Estimates for ideal, clean interfaces

Compound, Theory, Remark, Result
Zn(0001)/W2B(101) (CuAl2 type) stack, ML-predicted r2SCAN+rVV10, "this method has passed no lab check, and failed one on pairs that react", ideal work of separation (W_sep) 3.18 J/m^2
NiS(10-11) [R3m] with a ThRh3(100) [Pm-3m] overlayer, ML-predicted r2SCAN+rVV10, -, separation work 3.57 J/m^2
P4/nmm PaAs2(001) on Pbam Ru5Si3(100), ML-predicted r2SCAN+rVV10, -, separation work 3.06 J/m^2
Im-3m Ta(110) on Fm-3m MgSe(100), ML-predicted r2SCAN+rVV10, this method failed a lab check: work of separation, separation work 1.67 J/m^2
ZrPtGe(100) [Pnma] with a Co2FeAl(100) [Fm-3m] overlayer, ML-predicted r2SCAN+rVV10, -, separation work 4.41 J/m^2
P63/mmc Ta4AlC3(0001) on P63/mcm Ta5N6(0001), ML-predicted r2SCAN+rVV10, -, separation work 3.07 J/m^2
Ta2Se3(10-1) [P21/m] with a NiMnSb(110) [F-43m] overlayer, ML-predicted r2SCAN+rVV10, -, separation work 0.88 J/m^2
Pm-3m Ti3AlN(100) on Pmna PdP2O6(010), ML-predicted r2SCAN+rVV10, this method failed a lab check: work of separation, separation work 1.64 J/m^2
SrIn2O4(100) [Pnma] with a Pt(110) [Fm-3m] overlayer, ML-predicted r2SCAN+rVV10, this method failed a lab check: work of separation, separation work 2.15 J/m^2
MnTiO3(0001) [R-3] with a PdCu3(100) [Pm-3m] overlayer, ML-predicted r2SCAN+rVV10, this method failed a lab check: work of separation, separation work 1.37 J/m^2
Te2O5(100) [P21] with a Nb(100) [Im-3m] overlayer, ML-predicted r2SCAN+rVV10, this method failed a lab check: work of separation, separation work 4.59 J/m^2
CoSi2(110) [Fm-3m] with a LiGa(110) [Fd-3m] overlayer, ML-predicted r2SCAN+rVV10, -, separation work 2.16 J/m^2
CaSnO3(100) [Pnma] with a SrHg(110) [Pm-3m] overlayer, ML-predicted r2SCAN+rVV10, this method failed a lab check: work of separation, separation work 2.02 J/m^2
Nb3Se4(10-10) [P63/m] with a MoO2(001) [P42/mnm] overlayer, ML-predicted r2SCAN+rVV10, -, separation work 1.57 J/m^2
MgPdF6(01-12) [R-3] with a TlAgTe(100) [Pnma] overlayer, ML-predicted r2SCAN+rVV10, -, separation work 0.81 J/m^2
CuBSe2(101) [I-42d] with a Tm(10-10) [P63/mmc] overlayer, ML-predicted r2SCAN+rVV10, this method failed a lab check: work of separation, separation work 2.78 J/m^2